Estimates, from a fitted model

For each compound: ML-estimated longitudinal sound velocity [m/s]; ML-estimated Debye temperature [K]; ML-estimated formation enthalpy [eV/atom]
CuBiTe2, 2900, 159, -0.20
Cu3Fe2Se4, 3900, 227, -0.30
NbAs$_{2}$Se$_{8}$, 2700, 175, -0.31
EuCu$_{2}$P$_{2}$, 4700, 296, -0.75
Na5Gd2F11, 4700, 357, -3.61
Ba3Br2O8, 3800, 265, -1.68
CdTiRh$_{2}$Sb$_{2}$, 4600, 252, -0.56
ZrPtSb, 4200, 235, -0.96
HfCoPd, 4600, 285, -0.58
KLiSb$_{2}$S$_{4}$, 3300, 202, -0.77
tetragonal BaFe$_{2}$As$_{1.9}$P$_{0.1}$ (I4/mmm, #139), 4400, 300, -0.63
Zr$_{1.12}$Ir$_{0.98}$Sb$_{0.882}$In$_{0.018}$, 4700, 285, -1.00
BiGeTe$_{3}$, 2700, 163, -0.18
Sr$_{3}$Dy$_{2}$Br$_{12}$, 2900, 158, -2.32
Ni$_{4}$Sb$_{7.2}$Sn$_{4.8}$, 4200, 251, -0.21
NbPCo, 7088, 496, -0.89
EuAl3C3, 7688, 587, -0.43
Ba0.42Ni4Sb10.44Sn1.56, 4200, 254, -0.24
LiLaGeO$_{4}$, 5687, 445, -2.83
Ta$_{3}$Zr$_{4}$, 3800, 167, -0.04
Ag$_{2}$O$_{0.98}$Se$_{0.02}$, 3400, 134, -0.15
BaH4WO6, 3700, 264, -1.86
Ca$_{3}$Ga$_{2}$As$_{4}$, 4600, 293, -0.94
GaP$_{2}$Au, 4400, 271, -0.24